Estimates, from a fitted model

Columns: ML-estimated band gap [eV]; ML-estimated volume per atom [Å³]
R-3m CaLaPO = 1.83 22
Ga₄Te₅ = 1.14 31
CdCs₂GeTe₄ = 1.43 39
Nd6SO12 = 4.87 14.8
KLa2TaO6 = 4.62 15.6
SnTlI₃ = 1.93 40
SnAg₂Cs₂S₄ = 2.79 29
Cs₂TeBr₄Cl₂ = 2.32 35
As₁.₇₅Nd₀.₂₅Os = 0.44 17.4
Ba₀.₉₇Sr₀.₀₃ClF = 7.82 23
K₁.₉₄Rb₀.₀₆Hg₃Ge₂S₈ = 2.69 26
K7Sn6BiS2O17 = 3.02 18.3
AuBrO = 1.30 21
Ru₀.₇I₀.₃S₁.₉ = 1.27 18.1
Ba3YAlO6 = 4.98 16.6
Bi₃Na₃As₂S₇O₃₀ = 3.96 13.2
C₆H₈O₂N₂.₄Br₀.₆I = 3.47 12.0
FeHo₂SO₆ = 2.41 12.7
GaLiNa₂P₂ = 1.87 19.4
Rb₀.₉₂K₀.₀₈I = 5.75 49
Cu₃As₀.₈Sb₀.₂S₄ = 1.22 18.7
HfGeO₃ = 3.39 14.5
CMg₀.₀₅Sn₀.₉₅ = 1.54 16.0
Ga2Se1.8Te0.2O7 = 4.33 13.8
Pnma CdLiO₄V = 3.17 12.3
Sn₃DyN₅ = 1.68 12.9
BiI₀.₈₃Br₀.₁₇O = 1.70 24
GaP₀.₈Sb₀.₂ = 1.79 22
Cd2Cs3S10Sm3Sn = 2.78 29
La₄BrCl₃O₄ = 5.49 19.7
AgRbBr₂ = 3.46 31
Ba₃Cs₂Si₃As₄O₂₀ = 5.23 15.5